Formula, Space group, System, Method, Remark, Result
Cu2MgO4, I4_1/a, vanadium atom occupying a magnesium lattice site, ML-r2SCAN with HSE06 band edges, further charges may be stable, trap level Et − Ev (1+/0) 1.92 eV
In2Si4O9, P6_3/m, "(10-10)-oriented surface, from the bulk band edges", ML-HSE06 hybrid DFT, -, ionization energy 5.99 eV
Zr3V4Ni4GeRu4, I-4m2, -, ML-DFT (PBEsol), -, incompressibility 216 GPa
Y2CoNi3, R-3m, -, ML-r2SCAN meta-GGA, -, formation energy -0.28 eV atom⁻¹